Estimated by a model fitted to DFT

According to estimated HSE06, boron replacing hafnium next to strontium replacing hafnium in monoclinic hafnia has an association energy ((B_Hf–Sr_Hf)^0 formed from B_Hf^0 + Sr_Hf^0, positive if bound) of 2 eV.